Formula, Space group, Functional, Magnetic polarization J [T]
Co2Pt2Ir, C2/m, ML-r2SCAN, 0.926